Approximate values from a learned model for real and hypothetical materials

Task: estimate the ML-r2SCAN result for LaTl on amorphous Al2O3 (remark: a learned potential made the glass; this method failed a lab check).
Answer: gate electrode EWF 3.40 eV

Q: What does ML-r2SCAN give for crystalline Ti3Hf on amorphous ZrO2 (remark: a learned potential made the glass; this method failed a lab check)?
A: The gate electrode EWF is 3.55 eV.

Q: What does ML-r2SCAN give for the TcZr/Al2O3 interface (remark: a learned potential made the glass; this method failed a lab check)?
A: The gate electrode EWF is 3.74 eV.

Task: estimate the ML-r2SCAN result for Sr3Ga on amorphous HfO2 (remark: a learned potential made the glass; this method failed a lab check).
Answer: gate electrode EWF 3.22 eV

Task: estimate the ML-r2SCAN result for the Re3Sb/Al2O3 interface (remark: a learned potential made the glass; this method failed a lab check).
Answer: gate electrode EWF 4.59 eV

Task: estimate the ML-r2SCAN result for Re3Ti on amorphous HfSiO4 (remark: a learned potential made the glass; this method failed a lab check).
Answer: gate electrode EWF 4.14 eV

Q: What does ML-r2SCAN give for the crystalline AgCd/HfO2 interface (remark: a learned potential made the glass; this method failed a lab check)?
A: The gate electrode EWF is 4.12 eV.

Task: estimate the ML-r2SCAN result for the HfPd/HfO2 interface (remark: a learned potential made the glass; this method failed a lab check).
Answer: gate electrode EWF 3.59 eV

Task: estimate the ML-r2SCAN result for the AgRe/ZrO2 interface (remark: a learned potential made the glass; this method failed a lab check).
Answer: gate electrode EWF 4.00 eV

Q: What does ML-r2SCAN give for Sb3Ta on amorphous ZrO2 with 4.5 O/nm² between them (remark: a learned potential made the glass; this method failed a lab check)?
A: The gate electrode EWF is 4.61 eV.

Q: What does ML-r2SCAN give for the crystalline Nb3Ga/SiO2 interface (remark: a learned potential made the glass; this method failed a lab check)?
A: The gate electrode EWF is 4.04 eV.

Q: What does ML-r2SCAN give for crystalline NbWC2 on amorphous Al2O3 with 2 O/nm² between them (remark: a learned potential made the glass; this method failed a lab check)?
A: The gate electrode EWF is 5.19 eV.

Q: What does ML-r2SCAN give for the crystalline WZr/ZrO2 interface (remark: a learned potential made the glass; this method failed a lab check)?
A: The gate electrode EWF is 3.65 eV.

Q: What does ML-r2SCAN give for largely disordered LuTi on amorphous ZrO2 (remark: a learned potential made the glass; this method failed a lab check)?
A: The gate electrode EWF is 3.51 eV.

Q: What does ML-r2SCAN give for largely disordered Pb3Ru on amorphous Al2O3 with 2 O/nm² between them (remark: a learned potential made the glass; this method failed a lab check)?
A: The gate electrode EWF is 4.38 eV.

Q: What does ML-r2SCAN give for Fe3Be on amorphous ZrO2 (remark: a learned potential made the glass; this method failed a lab check)?
A: The gate electrode EWF is 4.15 eV.